# Properties predicted by machine learning for known or invented materials (not calculations)

According to ML-r2SCAN+rVV10, NiMn2Te6 (P-31m) has a resistivity times mean free path of 24.9 ×10⁻¹⁶ Ω m².
According to ML-r²SCAN, PtAu2Sn2Sb2 (C2/m) has a resistivity times mean free path of 13.9 ×10⁻¹⁶ Ω m².
At the ML-r2SCAN+rVV10 level, Ba9Pd4F40 (F222) shows a resistivity times mean free path of 158 ×10⁻¹⁶ Ω m².
At the ML-r2SCAN+rVV10 level, SrCd2Cu2 (I4/mmm) shows a resistivity times mean free path of 12.2 ×10⁻¹⁶ Ω m².
At the ML-r²SCAN level, LaCu6Y5 (Fddd) shows a resistivity times mean free path of 17.6 ×10⁻¹⁶ Ω m².
At the ML-r²SCAN level, Pt2AuZn6 (C2/m) shows a resistivity times mean free path of 11.8 ×10⁻¹⁶ Ω m².
At the ML-r²SCAN level, Nd2SmMg7O4 (R3m) shows a resistivity times mean free path of 29.3 ×10⁻¹⁶ Ω m².
According to ML-r²SCAN, La3Ir4Zn4 (Immm) has a resistivity times mean free path of 22.4 ×10⁻¹⁶ Ω m².
According to ML-r²SCAN, Sr3PdAuGe3 (P-6) has a resistivity times mean free path of 27.1 ×10⁻¹⁶ Ω m².
At the ML-r²SCAN level, Hf2SiAu3 (P4mm) shows a resistivity times mean free path of 21.8 ×10⁻¹⁶ Ω m².
According to ML-r²SCAN, La2Rh4AgSn3 (Cmmm) has a resistivity times mean free path of 20.1 ×10⁻¹⁶ Ω m².
According to ML-r²SCAN, La6Ge2SiTe3 (C2/m) has a resistivity times mean free path of 223 ×10⁻¹⁶ Ω m².
According to ML-r²SCAN, Ho2Mn3 (I4/mmm) has a resistivity times mean free path of 25.0 ×10⁻¹⁶ Ω m².
At the ML-r²SCAN level, Y2RhAu3Sb4 (P-4m2) shows a resistivity times mean free path of 22.3 ×10⁻¹⁶ Ω m².
At the ML-r²SCAN level, YCu3In6 (P21) shows a resistivity times mean free path of 21.6 ×10⁻¹⁶ Ω m².
At the ML-r²SCAN level, VFe4Ga (C2/m) shows a resistivity times mean free path of 13.9 ×10⁻¹⁶ Ω m².
According to ML-r²SCAN, Y3Ni3Ga (Cmcm) has a resistivity times mean free path of 17.6 ×10⁻¹⁶ Ω m².
At the ML-r²SCAN level, Sc6Mg5Ga (Cmmm) shows a resistivity times mean free path of 17.4 ×10⁻¹⁶ Ω m².
According to ML-r²SCAN, YSb2O4Se (P4/mmm) has a resistivity times mean free path of 40.7 ×10⁻¹⁶ Ω m².
According to ML-r²SCAN, Ca7Pt24SnO48 (Cmmm) has a resistivity times mean free path of 68 ×10⁻¹⁶ Ω m².
According to ML-r²SCAN, CaPd4Cu2 (I4/mmm) has a resistivity times mean free path of 16.4 ×10⁻¹⁶ Ω m².
According to ML-r²SCAN, La3Nb4Al2 (C2/m) has a resistivity times mean free path of 19.4 ×10⁻¹⁶ Ω m².
At the ML-r²SCAN level, Zr6Sc9Co2Te4 (P4mm) shows a resistivity times mean free path of 28.1 ×10⁻¹⁶ Ω m².
According to ML-r²SCAN, Mg7Nb2Al2Fe2As2Ru2 (Cm) has a resistivity times mean free path of 45.8 ×10⁻¹⁶ Ω m².